Surrogate-model predictions

zinc-blende GaSb [F-43m], one Zn atom in place of a host Ga atom and the Ta_Ga substitutional defect on neighbouring sites / surrogate HSE06 (remark: shallow levels aren't counted) / (0/-1) level measured from the valence band maximum 0.04 eV
cubic CaF2, Al_Ca-N_i pair / ML-estimated HSE06 (remark: shallow levels aren't counted) / ε(+3/+2) above the valence band maximum 1.95 eV
3C-SiC, Se substituting for Si beside N in place of one C atom / ML-estimated HSE06 (remark: shallow levels aren't counted) / (+3/+2) level measured from the valence band maximum 0.44 eV
wurtzite ZnO [P63mc], B at a site normally held by Zn directly beside P at a site normally held by Zn / ML-HSE06 (remark: shallow levels aren't counted) / +4/+2 ionization level above the VBM 1.37 eV
ferroelectric orthorhombic HfO2, one Sr atom in place of a host Hf atom paired with the Nb-on-Hf substitution at nearest-neighbour distance / ML-estimated HSE06 (remark: shallow levels aren't counted) / -2/-3 level relative to the VBM 4.88 eV
α-Al2O3, Ni_i defect with the Cr interstitial as its nearest neighbour / surrogate HSE06 (remark: shallow levels aren't counted) / transition level above valence band (+2/+1) 3.87 eV
β-Si3N4, Ga on Si's site next to Si on N's site / estimated HSE06 (remark: shallow levels aren't counted) / (+4/+3) level measured from the valence band maximum 0.27 eV
wurtzite AlN [P63mc], Ga_Al-H_i pair / ML-HSE06 (remark: shallow levels aren't counted) / transition level above valence band (+1/-1) 3.28 eV
C [Fd-3m], complex of a Ga_C substitution and a Ni interstitial / ML-estimated HSE06 (remark: shallow levels aren't counted) / +1/0 level, VBM-referenced 0.91 eV
2H-MoS2 [P63/mmc], Se_S substitution paired with Y at a Mo site / ML-predicted HSE06 (remark: shallow levels aren't counted) / (-1/-2) level measured from the valence band maximum 0.69 eV
2H-WS2, first-neighbour pair formed by the F_i defect and P at a site normally held by S / estimated HSE06 (remark: shallow levels aren't counted) / -1/-2 thermodynamic level (from VBM) 0.71 eV
bixbyite In2O3 [Ia-3], P_O substitution paired with Zr substituting for In / ML-predicted HSE06 (remark: shallow levels aren't counted) / location of ε(+6/+4) above the valence band edge 1.18 eV
HfZrO4 [Pc], nearest-neighbour configuration of the Zn-on-Zr substitution and a vacant Zr site, an ordered alloy / ML-estimated HSE06 (remark: shallow levels aren't counted) / transition level above valence band (-4/-6) 2.37 eV
monoclinic ZrO2 [P21/c], Ti_Zr-Li_i pair / ML-HSE06 (remark: shallow levels aren't counted) / (0/-1) level measured from the valence band maximum 4.93 eV
zircon-type ZrSiO4, Li on Si's site next to a vacancy of Si / ML-HSE06 (remark: shallow levels aren't counted) / transition level above valence band (-2/-3) 2.8 eV
quartz (SiO2) [P3221], As_Si-Fe_Si pair / estimated HSE06 (remark: shallow levels aren't counted) / location of ε(+1/0) above the valence band edge 1.12 eV
C-type Sc2O3, Lu_Sc-Re_Sc pair / estimated HSE06 (remark: shallow levels aren't counted) / location of ε(+1/0) above the valence band edge 4.19 eV
sinoite (Si2N2O), Ag on Si's site next to interstitial Be / ML-HSE06 (remark: shallow levels aren't counted) / transition level for -1/-2 relative to the VBM 5.11 eV
zinc-blende GaAs, C on Ga's site next to interstitial Cr / estimated HSE06 (remark: shallow levels aren't counted) / 0/-1 ionization level above the VBM 1.19 eV
HfSiO4 [I41/amd], Nb-on-Si substitution in the first coordination shell of the Sn_Hf substitutional defect / surrogate HSE06 (remark: shallow levels aren't counted) / +1/0 ionization level above the VBM 4.53 eV
zinc-blende AlAs [F-43m], vacancy on the As site beside Sn at an Al site / surrogate HSE06 (remark: shallow levels aren't counted) / (+2/0) level measured from the valence band maximum 0.95 eV
beta-Ga2O3 [C2/m], K_Ga-Mo_Ga pair / ML-predicted HSE06 (remark: shallow levels aren't counted) / transition level above valence band (0/-1) 2.76 eV
fluorite CeO2, first-neighbour pair formed by the Al_Ce substitutional defect and substitutional Te on the O site / surrogate HSE06 (remark: shallow levels aren't counted) / E(+1/-1) − E_VBM 1.81 eV
bulk hexagonal BN, W on B's site next to a vacancy of B / ML-HSE06 (remark: shallow levels aren't counted) / position of the 0/-1 level above the VBM 3.37 eV